# Surrogate-model predictions for real and hypothetical materials

Formula; Symmetry; Functional; Result
intermetallic SrAu₂Ga₂; I4/mmm; ML-r2SCAN; DOS at the Fermi level 0.448 per eV per atom
RbBrCl₄; I4/mcm; ML-r²SCAN+rVV10; conduction-band density-of-states effective mass 3.3 m_0